Estimates for ideal, clean interfaces

{"compound": "film of cubic MgPd(100) on cubic Fe(100)", "method": "estimated r²SCAN+rVV10", "work of separation [J/m2]": 2.5}